Machine-learning estimates, not calculations

estimated r2SCAN+rVV10 run on Fm-3m LaH2 (111)/Cmcm InPO4 (010) junction (remark: this method failed a lab check: work of separation) finished: work of separation = 2.4 J/m²